Output of a DFT surrogate for known or invented materials.

Calculations on Mg4Al6O12Se (I-43m) with ML-r2SCAN meta-GGA yield a density of states effective mass for electrons of 0.40 m0.
With ML-r2SCAN meta-GGA, we obtain for KNa2In3F12 (R-3m) a density of states effective mass for electrons of 0.61 m0.
With ML-r²SCAN+rVV10, we obtain for BaSr2In2Sb2As2 (P-1) a density of states effective mass for electrons of 0.36 m0.
With ML-r2SCAN meta-GGA, we obtain for K2CrPu3O12 (C2/m) a density of states effective mass for electrons of 3.9 m0.
Calculations on ZnAlBr5 (C2/c) with ML-r2SCAN meta-GGA yield a density of states effective mass for electrons of 0.41 m0.
Calculations on Y8Cd8TeAs8Se7 (R-3m) with ML-r²SCAN+rVV10 yield a density of states effective mass for electrons of 0.76 m0.
With ML-r²SCAN+rVV10, we obtain for C19H17Cl2PPd (P-1) a density of states effective mass for electrons of 7.8 m0.
Calculations on Cs2RbFeF6 (Fm-3m) with ML-r²SCAN+U yield a density of states effective mass for electrons of 34 m0.
Calculations on IrSn2S6 (P-1) with ML-r²SCAN+rVV10 yield a density of states effective mass for electrons of 3.2 m0.
Calculations on C16H16ClCrN2O3 (P21) with ML-r²SCAN+rVV10 yield a density of states effective mass for electrons of 12.0 m0.
Calculations on AgSb4Ru4Au3O24 (P-1) with ML-r2SCAN meta-GGA yield a density of states effective mass for electrons of 3.2 m0.
Calculations on Cu3MgMn4O12 (Im-3) with ML-r²SCAN+U yield a density of states effective mass for electrons of 1.52 m0.